Estimates for ideal, clean interfaces

Formula & Theory & Remark & Work of separation W$_{sep}$ [J m-2] \\
\hline
Au(001) on Sb2O3(100) (valentinite structure) & ML-estimated r2SCAN+rVV10 & this method failed a lab check: a work of adhesion's change between two substrates & 0.62 \\
ZrGe (010) covered by Ta$_{2}$N (10$\bar{1}$0) & ML-estimated r2SCAN+rVV10 & - & 3.59 \\
I4/mcm Ta2Si(101) on I4/mmm Th2N2Te(102) & ML-estimated r2SCAN+rVV10 & this method failed a lab check: work of separation & 1.67 \\
AlInN$_{2}$ (010) [wurtzite (10-10)] covered by TiSi (001) & ML-estimated r2SCAN+rVV10 & this method failed a lab check: work of separation & 2.23 \\
MgAl$_{2}$O$_{4}$ (111) covered by SiSe$_{2}$ (100) & ML-estimated r2SCAN+rVV10 & - & 0.62 \\
SrNbO$_{3}$ (010) covered by ThN (100) & ML-estimated r2SCAN+rVV10 & - & 2.31 \\
InGaSb$_{2}$ (100) [zincblende (110)] covered by YBO$_{3}$ (100) & ML-estimated r2SCAN+rVV10 & - & 0.91 \\
LaTaO$_{4}$ (100) covered by NbGa$_{3}$ (001) & ML-estimated r2SCAN+rVV10 & this method failed a lab check: work of separation & 1.03 \\